Neither calculated nor measured, every value below is a machine-learned model's estimate of what the named method would find. Some random noise has been added.

System: the Au–Mg complex (Au_{i}–Mg_{Ge}) in zinc-blende SiGe (F-43m, ordered alloy structure); functional: surrogate HSE06 hybrid DFT; E_bind for neutral defects (positive means attraction): 2.7 eV.
The surrogate HSE06 hybrid DFT data give the association energy (positive if bound) for neutral pair from neutral constituents for the vacancy-Ru pair (VSi–RuGe) in zinc blende Si0.5Ge0.5 (an ordered alloy) as 1.90 eV.
The surrogate HSE06 hybrid DFT prediction for the association energy (energy released on pairing) for neutral defects of phosphorus on the silicon site paired with hafnium in an interstitial position in zinc-blende SiGe (F-43m, #216, an ordered alloy) is 0.3 eV.
Going by surrogate HSE06 hybrid DFT, the interstitial trapping energy for the Cr_i defect attached to the vacancy-centred Sn3V cluster in diamond-cubic Ge (Fd-3m) (remark: all defects neutral) should be 2.18 eV.
We report the surrogate HSE06 hybrid DFT sequential binding energy (energy with which the preformed neutral cluster holds one further neutral interstitial) for interstitial Pd held at a vacancy with two In on neighbouring lattice sites in Ge as 2.7 eV.
Going by surrogate HSE06 hybrid DFT, the incremental interstitial binding energy for a single Mg4V defect in diamond-cubic germanium after capturing an extra Cu atom between lattice sites (remark: all defects neutral) should be 2.0 eV.
The surrogate HSE06 hybrid DFT result for the cluster binding energy (isolated neutral vacancy and dopants minus the neutral cluster) of a cluster of one Be and two N substituted next to a vacancy in diamond-cubic germanium is 4.02 eV.
Checked the surrogate HSE06 hybrid DFT association energy for neutral pair from neutral constituents (positive if bound) for Ta on Ge's site next to interstitial Ag in zinc-blende SiGe (F-43m, an ordered alloy) and got 1.1 eV.
With the surrogate HSE06 hybrid DFT functional, the pair binding energy (isolated defects minus complex) for neutral defects for interstitial Nb next to interstitial Pd in zinc-blende SiGe (F-43m, an ordered alloy) works out to about 1.0 eV.
Q: What is the surrogate HSE06 hybrid DFT pairing energy for neutral defects (positive means attraction) for a complex of germanium-site sulfur and silicon-site tin (S_Ge–Sn_Si) in zincblende SiGe (an ordered alloy)? A: 0.7 eV.
Entry for a defect pair of Si-site Br and Si-site vanadium in zinc-blende SiGe (F-43m, #216, compositionally ordered alloy): surrogate HSE06 hybrid DFT binding energy (positive if bound) for neutral defects = 1.5 eV.
Modelling the complex formed when interstitial Au joins a vacancy decorated with three B on adjacent substitutional sites in α-germanium (remark: all defects neutral) with surrogate HSE06 hybrid DFT, one finds that the interstitial trapping energy is 4.75 eV.
